Estimates for ideal, clean interfaces

Formula; Method; Remark; Work of separation [J/m²]
413 MAX phase AlTi₄N₃(0001) on bcc K(100); surrogate r2SCAN+rVV10; -; 1.05
Ir(001) coating on α-cristobalite-type SiO₂(111); surrogate r2SCAN+rVV10; this method failed a lab check: a work of adhesion's change between two substrates; 1.04
tetragonal YSi₂(001) on hexagonal Pt₂B(0001); surrogate r2SCAN+rVV10; -; 3.41
Pm-3n W(110) on Fm-3m ZrB12(110); surrogate r2SCAN+rVV10; -; 5.61